Estimated by a model fitted to DFT

Formula & Method & Remark & Separation work [J/m^2] \\
\hline
P6/mmm TiB2(0001) on Fm-3m Rb2S(111) & ML-r2SCAN+rVV10 & this method failed a lab check: work of separation & 0.54 \\
P42/mnm MoO2(100) on P6422 TaSi2(0001) & ML-r2SCAN+rVV10 & - & 2.21 \\
Pnma BaCO3(001) on Cmc21 Si2N2O(100) & ML-r2SCAN+rVV10 & - & 0.64 \\
cubic SrMg(100)/tetragonal Mo$_5$Si$_3$(101) junction & ML-r2SCAN+rVV10 & - & 2.39 \\
monoclinic Sr$_2$Ru$_3$O$_{10}$(10$\bar{1}$)/cubic RuS$_2$(100) junction & ML-r2SCAN+rVV10 & this method failed a lab check: work of separation & 1.59 \\
hexagonal AuSn(10$\bar{1}$1)/orthorhombic Te$_2$SO$_7$(010) junction & ML-r2SCAN+rVV10 & this method failed a lab check: work of separation & 0.23 \\
cubic Ir(110)/tetragonal Ba$_2$OTe(001) junction & ML-r2SCAN+rVV10 & this method failed a lab check: work of separation & 1.48 \\
hexagonal Ti$_2$GaN(0001)/tetragonal K$_2$MgH$_4$(001) junction & ML-r2SCAN+rVV10 & this method failed a lab check: work of separation & 0.46 \\